Predictions of a model fitted to DFT

With ML-r2SCAN meta-GGA, we obtain for dilute-limit Cr incorporation in beta-W a ΔH$_{sol}$ (elemental solute reference) of 0.40 eV.